# Machine-learning estimates for known or invented materials (not simulated directly)

crystal	space group	system	functional	remark	result
CsIrO<sub>4</sub>	C2	-	ML-r2SCAN	-	mean electron mass 12 m_e
amorphous Si80Al20 oxynitride with 38% N	-	-	ML-r2SCAN+rVV10	a learned potential made the glass	density 2.7 g/cm³
Sb(0001)/monolayer WSSe (Se side down)	-	-	ML-r2SCAN+rVV10 with HSE06 band edges	this method failed a lab check	electron barrier 0.8 eV
YAu<sub>3</sub>Ga<sub>3</sub>	P2<sub>1</sub>/m	-	ML-r2SCAN	-	plasma frequency 4.3 eV
TlFeTe2	I-4m2	Pb_Tl	ML-r2SCAN+rVV10 with HSE06 band edges	further charges may be stable	transition level above valence band (0/-1) 0.8 eV
alpha-Li<sub>2</sub>O	-	at 300 K	ML-r2SCAN	-	isotopically pure lattice thermal conductivity 24 W/(m K)
BiAgSnSe<sub>3</sub>	P2<sub>1</sub>/m	-	ML-r2SCAN+rVV10	-	energy of formation -0.3 eV/atom
tantalum lutetium silicon oxide glass (Ta<sub>0.58</sub>Lu<sub>0.23</sub>Si<sub>0.19</sub>O<sub>2.175</sub>)	-	-	ML-r2SCAN with HSE06's shift	a learned potential made the glass; this method failed a lab check	estimated Tauc gap 4.9 eV
bilayer ZnMn2O2Cl2	-	-	ML-r2SCAN+rVV10	this method failed a lab check	work of separation 0.29 J/m²
Ir	Pm-3n	isolated Mn solute atom	ML-r2SCAN	-	heat of solution from its element -0.9 eV
Y5NiPt4	P4/mmm	-	ML-r2SCAN	-	shear modulus 37 GPa
Mg<sub>3</sub>Sc<sub>2</sub>Zn<sub>3</sub>N<sub>6</sub>	P4/mmm	-	ML-r2SCAN	-	estimated band gap 0.3 eV
MgZrF<sub>6</sub>	P2<sub>1</sub>/c	(0 1 0) facet	ML-r2SCAN+rVV10	-	surface energy 0.6 J/m2
CdAg2SiGe3Se	#8	hydrogen interstitial defect	an ML model of the study of a defect (r2SCAN+rVV10, against HSE06's band edges)	further charges may be stable	defect's formation energy in mid-gap, under the growth that favours it 1.3 eV
NiTeF6	R-3	-	ML-r2SCAN+U	-	static permittivity 10
Sb(0001)/monolayer SnSe	-	-	ML-r2SCAN+rVV10	-	unrelaxed work of separation 0.4 J/m²